{"compound": "SnO2", "space_group": "Pbcn", "system": "interstitial Sn, in the growth that favours it most", "method": "ML-r²SCAN with HSE06 band edges", "remark": "further charges may be stable", "formation energy with Fermi level in mid gap [eV]": -0.3}
{"compound": "monoclinic Nb2O5", "space_group": "P21/m", "system": "Ag_Nb", "method": "an ML model of the study of a defect (r²SCAN+rVV10, against HSE06's band edges)", "remark": "further charges may be stable", "defect's formation energy in mid-gap, under the growth that favours it [eV]": 3.5}
{"compound": "cuprite (Cu2O)", "system": "Zn_Cu, defect formation energy minimized over growth conditions", "method": "ML-r²SCAN with HSE06 band edges", "remark": "further charges may be stable", "formation energy with Fermi level in mid gap [eV]": 1.7}
{"compound": "orthorhombic AlTaO4", "space_group": "Pbcn", "system": "Mg_Ta", "method": "an ML model of the study of a defect (r²SCAN, against HSE06's band edges, with one trapped carrier's self-interaction removed)", "remark": "further charges may be stable", "defect's formation energy in mid-gap, under the growth that favours it [eV]": 2.2}
{"compound": "HgCd2S3", "space_group": "Cc", "system": "In on Cd's site", "method": "an ML model of the study of a defect (r²SCAN+rVV10, against HSE06's band edges)", "remark": "further charges may be stable", "defect's formation energy in mid-gap, under the growth that favours it [eV]": -0.4}
{"compound": "tetragonal Ga2GeS", "space_group": "I-42d", "system": "Bi_S, defect formation energy minimized over growth conditions", "method": "ML-r²SCAN with HSE06 band edges", "remark": "further charges may be stable", "formation energy with Fermi level in mid gap [eV]": 1.0}
{"compound": "Mg11As4Se5", "space_group": "C2/m", "system": "Ni on As's site", "method": "an ML model of the study of a defect (r²SCAN, against HSE06's band edges)", "remark": "further charges may be stable", "defect's formation energy in mid-gap, under the growth that favours it [eV]": 1.9}
{"compound": "K2US4", "space_group": "I4/mmm", "system": "N on S's site, in the growth that favours it most", "method": "ML-r²SCAN+rVV10 with HSE06 band edges", "remark": "further charges may be stable", "formation energy with Fermi level in mid gap [eV]": 2.6}